Estimated by a model fitted to DFT

The complex formed by a substitutional Ca impurity at the Sc site and an interstitial H atom in cubic scandium oxide (space group Ia-3) was studied in ML-DFT-HSE06, where its binding energy (positive if they attract) (between neutral defects) equals 5.21 eV. The complex formed by a substitutional Cl impurity at the Sb site and a substitutional Te impurity at the Sb site in zinc-blende gallium antimonide was studied in surrogate DFT-HSE06, where its binding energy (positive if they attract) (Cl_Sb(0) + Te_Sb(+1) + 2 e⁻ → Cl_Sb–Te_Sb(-1)) equals 0.38 eV.